According to an ML model of a dielectric-dependent hybrid + SOC, a β-Al$_{0.75}$In$_{0.25}$GaO$_{3}$/β-Al$_{0.75}$Ga$_{1.25}$O$_{3}$ heterostructure (substrate: β-Al$_{0.5}$In$_{0.25}$Ga$_{1.25}$O$_{3}$(001)) (remark: this method failed a lab check) has a hole barrier from the first layer into the second of 0.01 eV. According to an ML model of a dielectric-dependent hybrid + SOC, a NaTa$_{0.25}$Sb$_{0.75}$O$_{3}$/LaGaO$_{3}$ heterostructure (substrate: KTa$_{0.75}$Sb$_{0.25}$O$_{3}$(001)) (remark: this method failed a lab check) has a hole barrier from the first layer into the second of -0.48 eV.